Estimates from a network trained on simulations for known or invented materials.

* ML α-In2Se3 (octahedral In down)/Ca2N: ML-r2SCAN+rVV10 work of adhesion W_adh for rigid separation 2.8 J/m^2
* Pr2Y4SeO7F3 (#2): ML-r2SCAN hole eff. mass 5 m_e